Estimates, from a fitted model

Columns: ML-estimated volume per atom [Å³]; ML-estimated thermal conductivity κ [W/(m K)]; ML-estimated Young's modulus [GPa]
Pr₃Zr₂AgS₂O₁₅: 13.99 1.28 106
KBaBi₄: 35.6 8.3 33.0
AsBr3F6: 20.2 1.12 14.5
LuCoP: 15.36 5.3 205
Na₂Ca₄Pt₈O₂₁: 11.88 5.3 149
NiS₀.₉Te₀.₁: 14.47 8.2 126
K₂HCS₂O₇ (space group P2₁/c): 14.52 1.28 26.7
LiGd₂RuO₆: 11.64 2.26 158
Ag2Ni3S4: 15.97 5.8 78
Tb₅I₈: 36.2 0.83 30.8
SbS₆IF₆: 22.1 0.82 15.6
Sm₄H₆S₃N₈O₈ (space group P1̄): 11.73 1.62 69
Ba2LaGaTe5 (space group Cmc21): 35.6 0.59 42.4
CuH₉C₄OCl (space group P2₁/c): 9.58 1.64 18.1
Na₂CoH₅: 10.78 2.83 37.0
Fe0.85Ni0.15CuO2: 11.14 5.4 128